Estimates, from a fitted model

# ML-estimated volume per atom [Å³]; ML-estimated formation enthalpy [eV/atom]
NpSi0.02H8C3.98O3F2 9.92, -1.1
NbH6Th2SeCl5 18.35, -1.3
C6Ga2H18P2Pu 10.95, -0.20
U2Al3Ag2 20.2, -0.21
CsNpCuO3 18.11, -2.5
KEuU2O8 14.73, -3.3
UPdBr2 25.8, -1.2
NpRb 49.1, 0.18
K2PuCl4.75F0.25 28.4, -2.4
AlU2 20.6, -0.15
ClOU 18.64, -3.0
U2Ag2B12S23F6 [P1] 19.02, -1.1
SnThSe 26.4, -1.4
polonium(II) iodide 41.4, -0.22
LaThAu2 25.6, -0.78
Np0.2Pu0.8BrO 20.7, -3.0
U3Ge7Zr2 [Cmmm, orthorhombic] 19.68, -0.63
ThH2WO6 12.49, -2.4
PuAl2Pd2 18.32, -0.8
ThTl3 27.0, -0.28
CsNpN5O11F 14.99, -1.0
ThGe3 20.8, -0.53
UZnVO 14.80, -1.3
PaSbCl8O 28.8, -1.6
UInSn 25.9, -0.31
americium(II) bromide 31.8, -2.0
Li2Fe2U3O12 12.43, -2.8
CsUTlSe3 33.5, -1.3
CsTaUTe5 34.7, -0.9
Gd0.01Tm0.99Po [Fm-3m, cubic] 30.3, -1.3
Ba2C2H10S20U3 20.8, -0.8
UCu2 16.76, 0.00